Estimated by a model fitted to DFT

Crystal; Functional; Ideal work of separation [J/m^2]
Fm-3m Cu(100) on Cmcm YGe(111); ML-r2SCAN+rVV10; 2.33